Surrogate-model predictions

Calculations on the In–Fe complex (InHf–FeHf) in monoclinic hafnium oxide with surrogate HSE06 yield a binding energy of the complex (neutral pair from neutral constituents, positive means attraction) of 0.58 eV.

With ML-HSE06, we obtain for the P–Cl complex (PN–ClN) in wurtzite gallium nitride (space group #186) a binding energy of the complex (Cl_N× + P_N× → (Cl_N-P_N)×, positive means attraction) of 0.1 eV.